Estimated by a model fitted to DFT

surrogate HSE06 run on wurtzite beryllium oxide, Li_i-F_O pair (remark: shallow levels aren't counted) finished: E_c − ε(0/2-) = 1.58 eV
estimated HSE06 run on α-alumina (R-3c, rhombohedral), Mn_i-La_Al pair (remark: shallow levels aren't counted) finished: E_c − ε(3+/2+) = 6.31 eV
surrogate HSE06 run on zinc-blende InP (F-43m), Mo on In's site next to Y on In's site (remark: shallow levels aren't counted) finished: E_c − ε(3+/2+) = 1.18 eV